Calculated results with some random noise added

With approximate HSE06 hybrid DFT, we obtain for the N_O–La_Zr complex in m-O2Zr (remark: the host may rearrange around La_Zr–N_O(+5); La_Zr–N_O(+5) may not be converged; the host may rearrange around La_Zr–N_O(+4)) a trap level E_t − E_v (4+/5+) of 0.17 eV.
Calculations on the Mg_Si–C_O complex in α-quartz O2Si with approximate HSE06 hybrid DFT (remark: C_O–Mg_Si(-3) may not be converged) yield a trap level E_t − E_v (3-/2-) of 6.59 eV.
With approximate HSE06 hybrid DFT, we obtain for the Li_i–Al_Hf complex in baddeleyite-type HfO2 a trap level E_t − E_v (0/+) of 1.08 eV.